Machine-learning estimates, not calculations

We ran ML-predicted HSE06 on the first-neighbour pair formed by Li at a site normally held by Hf and a single Lu atom replacing Hf in monoclinic HfO2 (P21/c) and found that its binding energy of the pair in charge state 0 is 0.86 eV.